Machine-learning estimates, not calculations

When a Te atom occupying an O site paired with a Na interstitial in α-quartz SiO2 is calculated with estimated HSE06, the binding energy (positive if they attract) (Te_O(+2) + Na_i(+1) → Te_O–Na_i(+3)) is -1.33 eV.